Estimated by a model fitted to DFT

surrogate r2SCAN+rVV10 run on P4/mmm MnAl(001) on Fm-3m Al(100) finished: W_sep = 4.3 J/m²
surrogate r2SCAN+rVV10 run on tetragonal titanium aluminide (001)/cubic vanadium(110) interface finished: W_sep = 4.68 J/m²
surrogate r2SCAN+rVV10 run on orthorhombic Nb3B4(001)/tetragonal CuBSe2(103) interface (remark: this method failed a lab check: work of separation) finished: W_sep = 2.42 J/m²
surrogate r2SCAN+rVV10 run on cubic TmAu(110)/cubic barium oxide (100) interface (remark: this method failed a lab check: work of separation) finished: W_sep = 1.03 J/m²
surrogate r2SCAN+rVV10 run on cubic mercuric fluoride (111)/trigonal CaMg2Sb2(0001) interface finished: W_sep = 2.02 J/m²
surrogate r2SCAN+rVV10 run on orthorhombic BaPd(010)/orthorhombic scandium monogermanide (111) interface finished: W_sep = 0.98 J/m²
surrogate r2SCAN+rVV10 run on tetragonal NbRu(101)/cubic boron nitride (110) interface (remark: this method failed a lab check: work of separation) finished: W_sep = 2.77 J/m²
surrogate r2SCAN+rVV10 run on tetragonal Ba4Sb2O(101)/orthorhombic SrN6(011) interface finished: W_sep = 0.44 J/m²
surrogate r2SCAN+rVV10 run on Fm-3m PtIn2(111) on I4/m Ti4O5(101) finished: W_sep = 2.52 J/m²
surrogate r2SCAN+rVV10 run on hexagonal lanthanum fluoride selenide (0001)/cubic sodium selenide (111) interface finished: W_sep = 0.88 J/m²
surrogate r2SCAN+rVV10 run on P63mc Ru7B3(10-10) on Pm-3n Mo3Ge(100) finished: W_sep = 5.29 J/m²
surrogate r2SCAN+rVV10 run on film of silver(001) on dinickel silicide (100) (Co2Si type) (remark: this method has passed no lab check, and failed one on pairs that react) finished: W_sep = 2.34 J/m²
surrogate r2SCAN+rVV10 run on I4/mmm La2BiO2(101) on P6222 NbGe2(10-11) finished: W_sep = 1.51 J/m²
surrogate r2SCAN+rVV10 run on cubic lithium hydride (100)/cubic cobalt aluminate (110) interface finished: W_sep = 0.98 J/m²
surrogate r2SCAN+rVV10 run on tetragonal tantalum arsenide (103)/cubic indium monotelluride (111) interface finished: W_sep = 1.1 J/m²
surrogate r2SCAN+rVV10 run on cubic Nb3Al2C(100)/orthorhombic LiC(011) interface (remark: this method failed a lab check: work of separation) finished: W_sep = 1.69 J/m²
surrogate r2SCAN+rVV10 run on Pm-3n Nb3Pt(110) on Fm-3m AcH2(110) finished: W_sep = 2.3 J/m²
surrogate r2SCAN+rVV10 run on Fm-3m NiSi2(111) on Fm-3m BaS(100) (remark: this method failed a lab check: work of separation) finished: W_sep = 0.64 J/m²
surrogate r2SCAN+rVV10 run on hexagonal titanium(0001)/monoclinic tantalum oxynitride (100) interface (remark: this method failed a lab check: work of separation) finished: W_sep = 3.9 J/m²
surrogate r2SCAN+rVV10 run on C2/c Pd5B2(201) on R3c BiFeO3(11-20) (remark: this method failed a lab check: work of separation) finished: W_sep = 1.79 J/m²
surrogate r2SCAN+rVV10 run on Pm-3m Fe4N(100) on P42/nmc ZrO2(100) (remark: this method failed a lab check: work of separation) finished: W_sep = 2.36 J/m²
surrogate r2SCAN+rVV10 run on Pm-3m SrMg(111) on Pnma SrY2O4(100) (remark: this method failed a lab check: work of separation) finished: W_sep = 1.22 J/m²
surrogate r2SCAN+rVV10 run on cubic titanium nitride (100)/tetragonal NbIr(101) interface finished: W_sep = 2.94 J/m²
surrogate r2SCAN+rVV10 run on tetragonal bismuth oxychloride (001)/orthorhombic Sr2Sn(001) interface finished: W_sep = 0.7 J/m²